Estimated by a model fitted to DFT

A Si substitutional on In neighboring the vanadium interstitial in InGaZnO₄ in P2/m (ordered mixed crystal) was studied in estimated HSE06 (remark: shallow levels aren't counted), where its triple donor level (3+/2+) above Ev equals 2.09 eV.

Within estimated HSE06, Lu migration by the vacancy mechanism in Al2O3 in C2/m (θ-phase, on Al's site, paired with a vacancy of Al, charge -3) is found to have a migration barrier of 2.68 eV.

Within ML-predicted HSE06, Cl at a site normally held by Si with Si on the C sublattice as its nearest neighbour in 4H-SiC is found to have an energy lowering upon pairing, Cl_Si(+3) + Si_C(0) → Cl_Si–Si_C(+3) of 1.35 eV.

Within ML-estimated HSE06, the C_Si substitutional defect paired with interstitial N at nearest-neighbour distance in SiGe, ordered as zinc blende (the real alloy is random) is found to have a reaction energy gain for C_Si(0) + N_i(0) → C_Si–N_i(0) of 0.83 eV.

Within ML-estimated HSE06, interstitial Cu immediately neighbouring Ti substituting for Hf in HfO2 in Pca21 is found to have an energy gain upon Ti_Hf(-1) + Cu_i(+1) → Ti_Hf–Cu_i(0) of 0.74 eV.

An extra Li atom between lattice sites in the first coordination shell of the As_N substitutional defect in wurtzite AlN was studied in estimated HSE06 (remark: shallow levels aren't counted), where its transition level above valence band (+2/+1) equals 0.76 eV.

A complex of a Cl_i interstitial and a lithium interstitial in C in Fd-3m was studied in ML-HSE06 (remark: shallow levels aren't counted), where its distance of the +1/0 level below the conduction band equals 2.19 eV.

A complex of Te in place of one O atom and interstitial Na in cubic Y2O3 in Ia-3 was studied in ML-predicted HSE06, where its binding energy (positive if they attract) (between neutral defects) equals 0.47 eV.

An interstitial Li atom next to Te at a site normally held by Si in diamond cubic Si was studied in surrogate HSE06, where its E_B (neutral) equals 0.43 eV.

Within ML-predicted HSE06, Ge on Ga's site next to Si on Ga's site in zinc-blende GaAs in F-43m is found to have a binding energy (positive if they attract) (Ge_Ga(+1) + Si_Ga(+1) → Ge_Ga–Si_Ga(+2)) of -0.29 eV.

Within ML-predicted HSE06, a Lu_Si substitution paired with a Sn_Si substitution in beta-Si3N4 (remark: shallow levels aren't counted) is found to have a thermodynamic -1/-2 level above the valence band of 5.4 eV.

Within estimated HSE06, Ru substituting for Ge immediately neighbouring a single P atom replacing Ge in diamond-cubic Ge in Fd-3m is found to have a complex binding energy with E_F at the conduction band's bottom of 0.44 eV.